Q: What does ML-r2SCAN with HSE06 band edges give for boron-site beryllium in CuBSe₂ (Pna2₁) (in the growth limit that most favours this defect) (remark: further charges may be stable)?
A: The formation energy ΔEf with the Fermi level at the center of the bandgap is -0.9 eV.

Task: estimate the ML-r²SCAN result for Mg₂Sn (Fm3̄m) (remark: without LO-TO splitting).
Answer: top zone-centre optical mode 226 cm-1

Task: estimate the ML-r²SCAN result for LaSc₃Br₃ClO₄ (F4̄3m).
Answer: incompressibility 57 GPa

Task: estimate the ML-r2SCAN+rVV10 result for LaAc₅As₆ (C2/m).
Answer: electron effective mass m* 0.20 m_0

Task: estimate the ML-r²SCAN result for Sr4AlSi4Sn (P-3).
Answer: estimated band gap Eg 0.0 eV

Q: What does ML-r2SCAN+rVV10 give for Fr₇Ca₂H₁₁ (101̄) (C2/m)?
A: The E_vac − E_VBM is 3.6 eV.

Task: estimate the ML-r2SCAN on a learned potential's paths result for nitrogen vacancy hopping in Zr₂Nb₃InN₅ (P6₃/mmc) (path: the easiest).
Answer: diffusion barrier 2.7 eV

Task: estimate the ML-r2SCAN+rVV10 result for Na₂ZnSnS₄ (010) (Pc).
Answer: surface energy γ 0.4 J m-2

Q: What does ML-r2SCAN with HSE06's shift give for amorphous Ge-Te-Se-Sb (26 at.% Te, 18 at.% Se and 5 at.% Sb, balance Ge) (remark: a learned potential made the glass; this method failed a lab check)?
A: The estimated Tauc gap is 0.4 eV.

Task: estimate the ML-r2SCAN+rVV10 result for amorphous Te-Si-Ge (41 at.% Si and 16 at.% Ge, balance Te) (remark: a learned potential made the glass).
Answer: Young's modulus E 36 GPa

Q: What does ML-r2SCAN+rVV10 on a learned potential's paths give for magnesium vacancy hopping in Mg₂ZnTeSe₂ (P3) (ion charge: 2, path: the easiest)?
A: The diffusion barrier is 0.7 eV.

Q: What does ML-r²SCAN give for the (001) surface of HfPt12Pb3 (P4/mmm)?
A: The WF is 4.2 eV.

Task: estimate the ML-r²SCAN result for the (101) surface of NaCu2AsS4 (I-4).
Answer: surface energy γ 0.3 J m-2

Q: What does ML-r²SCAN give for ScB2 on β-Ga2O3(010)?
A: The interface energy per unit area is -0.5 J m-2.

Task: estimate the ML-r²SCAN result for Mg₂Rh₄SnGe (P4/mmm).
Answer: incompressibility 172 GPa

Q: What does an ML model of a learned potential give for amorphous Se-Ge-As (29 at.% Ge and 10 at.% As, balance Se)?
A: The specific mass is 4.1 g/cm^3.

Task: estimate the ML-r²SCAN result for Cs₄NiP₂S₈ (P1̄).
Answer: heat of formation -1.0 eV atom⁻¹

Q: What does ML-r2SCAN with HSE06's shift give for amorphous Mo36Sn36Al21Zn7 oxide (remark: a learned potential made the glass; this method failed a lab check)?
A: The estimated Tauc gap is 3.7 eV.

Q: What does ML-r²SCAN give for NdCuS₂ (P2₁/c)?
A: The effective mass (holes) is 0.7 m_0.

Q: What does ML-r2SCAN+rVV10 give for C2Br2F4 (P21/c)?
A: The estimated band gap Eg is 4.8 eV.

Task: estimate the ML-r²SCAN result for YSb₂Ir₂O₁₀ (P1) (remark: without LO-TO splitting).
Answer: top zone-centre optical mode 741 cm-1

Task: estimate the ML-r²SCAN result for TlTiS₂ (P3̄m1).
Answer: heat of formation -1.2 eV atom⁻¹

Task: estimate the ML-r2SCAN+U+rVV10 result for V2Co2SeSO12 (P42mc) (remark: without LO-TO splitting).
Answer: top zone-centre optical mode 1067 cm-1

Task: estimate the ML model of a dielectric-dependent hybrid with spin–orbit coupling result for β-Al₀.₇₅In₀.₅Ga₀.₇₅O₃/β-(AlₓGa₁₋ₓ)₂O₃ (x = 0.375), coherently strained to (010)-oriented β-Al₁.₂₅In₀.₂₅Ga₀.₅O₃ (remark: this method failed a lab check).
Answer: conduction band step from β-Al₀.₇₅In₀.₅Ga₀.₇₅O₃ to β-Al₀.₇₅Ga₁.₂₅O₃ 0.9 eV